Approximate values from a learned model for materials that may not exist.

ML-r2SCAN+rVV10 shifted to the HSE06 gap run on H5S6N2Cl in P-1 finished: predicted optical absorption onset relative to E_g = 0.124 eV
ML-r2SCAN+rVV10 shifted to the HSE06 gap run on LaAl3Te6 in P2 finished: predicted optical absorption onset relative to E_g = 0.375 eV